Estimated by a model fitted to DFT

Q: What does estimated r²SCAN+rVV10 give for the LaSn3(110) (Pm-3m)/AgScSe2(10-10) (P-3m1) interface (remark: this method failed a lab check: work of separation)?
A: The work of separation is 1.23 J m-2.

Task: estimate the estimated r²SCAN+rVV10 result for the Ru(10-10) (P6_3/mmc)/YZn(110) (Pm-3m) interface.
Answer: work of separation 3.99 J m-2